Surrogate-model predictions for known or invented materials (not simulated directly)

rhombohedral AlNa2KH6 (space group R3, no. 146); ML-r2SCAN meta-GGA; effective hole mass: 2.38 m₀
hexagonal GaCaAsO (space group P63mc, no. 186); ML-r2SCAN meta-GGA; effective hole mass: 0.47 m₀
CoCl2·6H2O (space group C2/m); ML-r2SCAN+U+rVV10; effective hole mass: 10.8 m₀
tetragonal Ca2PbF8 (space group I-42m, no. 121); ML-r2SCAN meta-GGA; effective hole mass: 8.7 m₀
beta-V2Pb3O8; ML-r2SCAN meta-GGA; effective hole mass: 2.44 m₀
triclinic C3BiH9 (space group P-1, no. 2); ML-r2SCAN+rVV10; effective hole mass: 2.33 m₀
triclinic C6H10N6O4 (space group P-1, no. 2); ML-r2SCAN meta-GGA; effective hole mass: 6.3 m₀
tetragonal Ca2NF (space group I-42d, no. 122); ML-r2SCAN meta-GGA; effective hole mass: 7.0 m₀
orthorhombic Co4Fr4Br9Cl3 (space group Fmm2, no. 42); ML-r2SCAN+U; effective hole mass: 4.9 m₀
rhombohedral W3NiNaCs2O14 (space group R-3m, no. 166); ML-r2SCAN meta-GGA; effective hole mass: 3.20 m₀
rhombohedral Ca6N2S3 (space group R-3c, no. 167); ML-r2SCAN meta-GGA; effective hole mass: 1.18 m₀
orthorhombic Cu4CaMg3O8 (space group Pmmm, no. 47); ML-r2SCAN meta-GGA; effective hole mass: 0.81 m₀